# Machine-learning estimates for materials that may not exist (not first-principles results)

With ML-r2SCAN with hybrid band edges, we obtain for In2AsP with a La0.9Al0.1O1.5 overlayer (remark: a learned potential made the glass; this method failed a lab check) a conduction-band offset ΔE_c (barrier for electrons) of 3.01 eV.
With ML-r2SCAN with hybrid band edges, we obtain for Si with an Al0.8Sc0.2O1.5 overlayer (remark: a learned potential made the glass; this method failed a lab check) a conduction-band offset ΔE_c (barrier for electrons) of 1.70 eV.
With ML-r2SCAN with hybrid band edges, we obtain for MoSe2 monolayer with a GaNdO3 overlayer (remark: a learned potential made the glass; this method failed a lab check; 4f levels left out) a conduction-band offset ΔE_c (barrier for electrons) of 2.06 eV.
With ML-r2SCAN with hybrid band edges, we obtain for 4H-SiC with a Ga0.7In0.3O1.5 overlayer (remark: a learned potential made the glass; this method failed a lab check) a conduction-band offset ΔE_c (barrier for electrons) of -1.75 eV.
Calculations on GaAs with an Al2Hf2O7 overlayer with ML-r2SCAN with hybrid band edges (remark: a learned potential made the glass; this method failed a lab check) yield a conduction-band offset ΔE_c (barrier for electrons) of 2.30 eV.
With ML-r2SCAN with hybrid band edges, we obtain for amorphous Si0.6La0.4O1.8 on monolayer WS2 (remark: a learned potential made the glass; this method failed a lab check) a conduction-band offset ΔE_c (barrier for electrons) of 2.83 eV.
Calculations on GaN with a ZrSiS4 overlayer with ML-r2SCAN with hybrid band edges (remark: a learned potential made the glass; this method failed a lab check) yield a conduction-band offset ΔE_c (barrier for electrons) of 1.28 eV.
Calculations on Si with a Tb2O3 overlayer with ML-r2SCAN with hybrid band edges (remark: a learned potential made the glass; this method failed a lab check; 4f levels left out) yield a conduction-band offset ΔE_c (barrier for electrons) of 1.46 eV.
With ML-r2SCAN with hybrid band edges, we obtain for InGaAs2 with a LaPO4 overlayer (remark: a learned potential made the glass; this method failed a lab check) a conduction-band offset ΔE_c (barrier for electrons) of 4.11 eV.
Calculations on Si with a Hf0.5Zr0.5Se1.45N0.36 overlayer with ML-r2SCAN with hybrid band edges (remark: a learned potential made the glass; this method failed a lab check) yield a conduction-band offset ΔE_c (barrier for electrons) of 0.78 eV.
Calculations on amorphous Si0.6Ca0.4O1.6 on 4H-SiC with ML-r2SCAN with hybrid band edges (remark: a learned potential made the glass; this method failed a lab check) yield a conduction-band offset ΔE_c (barrier for electrons) of 1.94 eV.
With ML-r2SCAN with hybrid band edges, we obtain for Ge with a Sc0.9La0.1O0.91N0.39 overlayer (remark: a learned potential made the glass; this method failed a lab check) a conduction-band offset ΔE_c (barrier for electrons) of 1.97 eV.
With ML-r2SCAN with hybrid band edges, we obtain for GaN with a Sc0.8Sn0.2O1.6 overlayer (remark: a learned potential made the glass; this method failed a lab check) a conduction-band offset ΔE_c (barrier for electrons) of 0.94 eV.
With ML-r2SCAN with hybrid band edges, we obtain for WS2 monolayer with a Ga0.6Al0.4O1.5 overlayer (remark: a learned potential made the glass; this method failed a lab check) a conduction-band offset ΔE_c (barrier for electrons) of 0.35 eV.
Calculations on amorphous Ta0.9Ga0.1O2.4 on monolayer MoTe2 with ML-r2SCAN with hybrid band edges (remark: a learned potential made the glass; this method failed a lab check) yield a conduction-band offset ΔE_c (barrier for electrons) of 0.51 eV.
Calculations on GaN with an Y0.7Ti0.3O1.2N0.3 overlayer with ML-r2SCAN with hybrid band edges (remark: a learned potential made the glass; this method failed a lab check) yield a conduction-band offset ΔE_c (barrier for electrons) of 1.08 eV.